According to ML-r2SCAN+rVV10 with HSE06 band edges, the triclinic In4Sn3O12(001)/orthorhombic PbO(100) interface has a valence band step from PbO to In4Sn3O12 of -2.0 eV.
According to ML-DFT-HSE06, cubic Tl4PbU3O12 (space group Im-3m, cubic) has a predicted VBM–CBM gap of 3.2 eV.